Surrogate-model predictions

HfO2 (space group Pca21), 1NN complex of a single Be atom replacing Hf with a single Co interstitial | ML-estimated HSE06 (remark: shallow levels aren't counted) | ε(+3/+1) referenced to the valence band edge 0.83 eV